According to ML-r2SCAN meta-GGA, amorphous ZrNiW alloy (atomic ratio Zr:Ni:W = 78:14:8) (remark: a learned potential made the glass) has a mass density of 7.53 g/cm³.